Surrogate-model predictions

The Lu_Ga–Se_O pair in monoclinic Ga2O3 was studied in ML-estimated HSE06 (remark: shallow levels aren't counted), where its trap depth E_c − E_t (2+/0) equals 2.63 eV.
Within ML-HSE06, the V_B–Mn_i pair in h-BN (remark: shallow levels aren't counted) is found to have a trap depth E_c − E_t (-/2-) of 0.45 eV.